- GaNbGe (Cmcm, #63): ML-r2SCAN+rVV10 formation energy -0.36 eV per atom
- V6Mg4Ba6O25 (P-3, #147): ML-DFT-r2SCAN formation energy -3.04 eV per atom
- Hf7LuO16 (Fm-3m, #225): ML-r2SCAN+U formation energy -3.70 eV per atom
- Ti6Cr4Ge2B3 (R3m): ML-DFT-r2SCAN formation energy -0.47 eV per atom
- Ta5S4N (R3m, #160): ML-DFT-r2SCAN formation energy -1.02 eV per atom
- Tl2SbCl5 (C2, #5): ML-r2SCAN+rVV10 formation energy -1.12 eV per atom
- TaFeCoBe (F-43m): ML-DFT-r2SCAN formation energy -0.11 eV per atom
- Ir4In9Zn3Mg6 (P-62m, #189): ML-DFT-r2SCAN formation energy -0.25 eV per atom
- Y2SbH3 (C2/m, #12): ML-DFT-r2SCAN formation energy -0.90 eV per atom
- Li2Sn6Ge3As10 (Pmmn): ML-r2SCAN+rVV10 formation energy -0.16 eV per atom
- ZrCs2Te3O12 (P4332, #212): ML-DFT-r2SCAN formation energy -1.79 eV per atom
- MnTi3Zr7S14 (P-4m2, #115): ML-r2SCAN+D4 formation energy -1.74 eV per atom